Rough figures, taken from calculations and perturbed at random.

If you need the VBO (Sr0.5Pb0.5SnO3 − Sr0.5Ca0.5ZrO3) for Sr0.5Pb0.5SnO3/Sr0.5Ca0.5ZrO3 on Sr0.5Ca0.5ZrO3(001), approximate dielectric-dependent hybrid + SOC gives about 0.9 eV.
What does approximate HSE06 + SOC give for the VBO (GaAs0.0625P0.375Sb0.5625 − InP) of GaAs0.0625P0.375Sb0.5625/InP on InP(110)? about 0.8 eV.
Question: For In0.25Ga0.75As0.5625P0.4375/In0.3125Al0.4375Ga0.25As0.625P0.375, (001) orientation, at the in-plane lattice constant of GaAs, what is the VBO (In0.25Ga0.75As0.5625P0.4375 − In0.3125Al0.4375Ga0.25As0.625P0.375) in approximate HSE06 + SOC? Answer: about -0.13 eV.
Based on approximate HSE06 + SOC, the VBO (GaSb − Al0.25Ga0.75As0.25Sb0.75) for GaSb/Al0.25Ga0.75As0.25Sb0.75, (001) orientation, at the in-plane lattice constant of GaSb is estimated at about 0.03 eV.
System: InAlAs (In fraction 0.9375)/In0.9375Al0.0625As0.625P0.375, (001) orientation, at the in-plane lattice constant of InAs0.5625P0.4375; functional: approximate HSE06 + SOC; VBO (In0.9375Al0.0625As − In0.9375Al0.0625As0.625P0.375): about 0.24 eV.
With approximate dielectric-dependent hybrid + SOC, the VBO (PbZrO3 − LaSc0.75In0.25O3) for PbZrO3/LaSc0.75In0.25O3, (001) orientation, at the in-plane lattice constant of PbZrO3 is 0.7 eV.
Approximate HSE06 + SOC puts the VBO (GaSb − Al0.8125Ga0.1875Sb) for GaSb/Al0.8125Ga0.1875Sb on GaSb(110) at about 0.4 eV.
The approximate HSE06 + SOC VBO (In0.1875Al0.8125P − In0.9375Al0.0625P) for In0.1875Al0.8125P/In0.9375Al0.0625P on GaAs(110) is -0.38 eV.
Property: VBO (Zn0.3125Mg0.6875S0.5625Se0.1875Te0.25 − MgSe); system: Zn0.3125Mg0.6875S0.5625Se0.1875Te0.25/MgSe, (110) orientation, at the in-plane lattice constant of InP; approximate HSE06 + SOC value: 0.82 eV.
The approximate HSE06 + SOC number for the VBO (Al0.1875Ga0.8125As0.5Sb0.5 − GaAs0.375Sb0.625) of Al0.1875Ga0.8125As0.5Sb0.5/GaAsSb (Sb fraction 0.625), (001) orientation, at the in-plane lattice constant of InP is about -0.09 eV.
In the approximate HSE06 + SOC description of In0.3125Al0.6875P/In0.1875Al0.8125P on GaP(001), the VBO (In0.3125Al0.6875P − In0.1875Al0.8125P) is about 0.13 eV.
The approximate HSE06 + SOC VBO (In0.875Ga0.125P − In0.125Al0.875As) for In0.875Ga0.125P/In0.125Al0.875As on In0.6875Al0.3125P(001) is about -0.18 eV.
For GaAs0.875P0.125/Al0.9375Ga0.0625P on In0.1875Al0.8125P(001), the VBO (GaAs0.875P0.125 − Al0.9375Ga0.0625P) expected from approximate HSE06 + SOC is 0.81 eV.
System: GaAs/In0.1875Al0.5Ga0.3125As0.4375P0.5625, (001) orientation, at the in-plane lattice constant of GaAs; functional: approximate HSE06 + SOC; VBO (GaAs − In0.1875Al0.5Ga0.3125As0.4375P0.5625): about 0.44 eV.
Going by approximate dielectric-dependent hybrid + SOC, the VBO (Sr0.5Pb0.5SnO3 − Ba0.5Pb0.5ZrO3) for Sr0.5Pb0.5SnO3/Ba0.5Pb0.5ZrO3 on LaInO3(001) should be about -0.12 eV.
